These calculated values have been blurred a little, so none is exact

## 2H-WSe2, nearest-neighbor pair of Mo at a W site and substitutional Cl on the Se sublattice
approximate HSE06 results
charge-neutral pair binding energy: 0.18 eV

## monoclinic HfO2, extra Li atom between lattice sites as a nearest neighbour of Ba substituting for Hf
approximate HSE06 results
binding energy associated with Ba_Hf(-2) + Li_i(+1) → Ba_Hf–Li_i(-1): 0.46 eV

## diamond, B on C's site next to O on C's site
approximate HSE06 results
pair binding energy (B_C(-1) + O_C(0) → B_C–O_C(-1)): 1.71 eV

## diamond cubic Si, Al_Si-Se_Si complex
approximate HSE06 results
equilibrium binding energy at the valence band's top: 1.47 eV

## fluorite CaF2, vacancy of F next to interstitial H
approximate HSE06 results
binding energy of the +2 complex: -0.95 eV

## α-Al2O3, complex of silicon at an aluminum site and a zirconium atom occupying an aluminum site
approximate HSE06 results
charge-conserving binding energy for Si_Al(-1) + Zr_Al(-1) → Si_Al–Zr_Al(-2): 1.69 eV

## wurtzite GaN, Al occupying one Ga site and C at a site normally held by Ga on neighbouring sites
approximate HSE06 results
binding energy for all-neutral constituents: 0.63 eV

## diamond-cubic Ge, S at a Ge site paired with substitutional Sb on the Ge sublattice
approximate HSE06 results
complex binding energy with E_F at the valence band's top: 0 eV

## zinc-blende GaAs, N-on-As substitution and the As vacancy side by side
approximate HSE06 results
remark: N_As–v_As can rearrange into a lower defect; v_As can rearrange into a lower defect
binding energy (Fermi level at mid-gap): 0.06 eV

## zircon, ZrSiO4, P substituting for Si next to P replacing a Si atom
approximate HSE06 results
remark: some electrons of P_Si–P_Si(-4) may be the host's own; P_Si–P_Si(-4) may not be converged; some electrons of P_Si(-3) may be the host's own
binding energy (positive if they attract) (P_Si(-3) + P_Si(-1) → P_Si–P_Si(-4)): 0.21 eV

## InGaZnO4 (P2/m), interstitial F as a nearest neighbour of Si occupying one Ga site, an ordered alloy
approximate HSE06 results
remark: Si_Ga–F_i(+2) can rearrange into a lower defect; Si_Ga–F_i can rearrange into a lower defect; the host may rearrange around Si_Ga–F_i(+2); F_i(+1) can rearrange into a lower defect; F_i can rearrange into a lower defect
complex binding energy for total charge +2: -0.28 eV

## zinc-blende GaP, first-neighbour pair formed by Zn occupying one Ga site and an extra H atom between lattice sites
approximate HSE06 results
neutral binding energy: 2.38 eV

## 2H-WS2 (P63/mmc), N on S's site next to interstitial H
approximate HSE06 results
pair binding energy for a Fermi level at mid-gap: 3.22 eV

## wurtzite ZnO, H interstitial with a vacancy on the Zn sublattice as its nearest neighbour
approximate HSE06 results
neutral complex dissociation energy: 4.12 eV

## α-quartz GeO2 (P3121), Al substituting for Ge as a nearest neighbour of a single N atom replacing O
approximate HSE06 results
binding energy for Al_Ge(-1) + N_O(-1) → Al_Ge–N_O(-2): -1.47 eV

## litharge-type SnO, single Ga atom replacing Sn as a nearest neighbour of a vacancy left by a missing O atom
approximate HSE06 results
binding energy of the -1 complex: -0.07 eV